formula; theory; remark; result
amorphous Al66Ge34 oxide; ML-r²SCAN+rVV10; a learned potential made the glass; formation energy E_f -2.65 eV atom⁻¹
non-crystalline Si-Ge-O (cation ratio Si:Ge = 81:19); ML-r²SCAN with HSE06's shift; "a learned potential made the glass; this method failed a lab check"; predicted Tauc band gap 6.22 eV